Estimates for ideal, clean interfaces

Q: What does surrogate r²SCAN+rVV10 give for a Cmcm SrSn(010)/Pnma hafnium monosilicide (001) stack?
A: The work of interfacial separation is 1.1 J/m².

Q: What does surrogate r²SCAN+rVV10 give for a Pm-3m Cu3Au(100)/P2/c indium tantalate (110) stack (remark: this method failed a lab check: work of separation)?
A: The work of interfacial separation is 1.6 J/m².

Task: estimate the surrogate r²SCAN+rVV10 result for Pb(111) on B-ended AlB2(0001) (aluminium diboride structure) (remark: this method has passed no lab check, and failed one on pairs that react).
Answer: work of separation (WoS) 1.3 J/m²

Q: What does surrogate r²SCAN+rVV10 give for a Fm-3m rubidium telluride (111)/Pm-3m Sr3BiN(110) stack?
A: The work of interfacial separation is 0.4 J/m².

Task: estimate the surrogate r²SCAN+rVV10 result for a C2/m Sr2Ru3O10(10-1)/Cmcm LaRh(010) stack.
Answer: work of interfacial separation 4.1 J/m²

Task: estimate the surrogate r²SCAN+rVV10 result for a Fm-3m cobalt disilicide (110)/P-31m barium antimonate (10-12) stack (remark: this method failed a lab check: work of separation).
Answer: work of interfacial separation 1.8 J/m²

Q: What does surrogate r²SCAN+rVV10 give for a Pm-3m iron rhodium (110)/Pm-3m VIr3(110) stack?
A: The work of interfacial separation is 5.1 J/m².

Task: estimate the surrogate r²SCAN+rVV10 result for a Fm-3m lithium sulfide (111)/R-3m NaHoS2(0001) stack.
Answer: work of interfacial separation 0.7 J/m²

Task: estimate the surrogate r²SCAN+rVV10 result for a Pm-3m rubidium calcium fluoride (100)/Fm-3m lithium antimonide (100) stack.
Answer: work of interfacial separation 1.1 J/m²

Q: What does surrogate r²SCAN+rVV10 give for Fm-3m KI(110) on R32 Ga7Te10(01-12)?
A: The work of interfacial separation is 0.3 J/m².

Q: What does surrogate r²SCAN+rVV10 give for Immm LiC(011) on I-42m Zr3GeO8(001)?
A: The work of interfacial separation is 1 J/m².

Task: estimate the surrogate r²SCAN+rVV10 result for a P63/mmc barium nickelate (10-10)/P42/mnm nickel fluoride (110) stack.
Answer: work of interfacial separation 0.5 J/m²

Task: estimate the surrogate r²SCAN+rVV10 result for a Fm-3m zirconium carbide (100)/P6/mmm CoSn(10-10) stack.
Answer: work of interfacial separation 2.4 J/m²

Task: estimate the surrogate r²SCAN+rVV10 result for a P63/mcm Zr5Si3(0001)/P-3m1 platinum ditelluride (0001) stack.
Answer: work of interfacial separation 2.1 J/m²

Q: What does surrogate r²SCAN+rVV10 give for a Fm-3m hafnium carbide (100)/P6/mmm ThNi2(10-10) stack?
A: The work of interfacial separation is 3.1 J/m².

Q: What does surrogate r²SCAN+rVV10 give for a Fm-3m PtSn2(110)/P63/mmc lanthanum(0001) stack?
A: The work of interfacial separation is 2.5 J/m².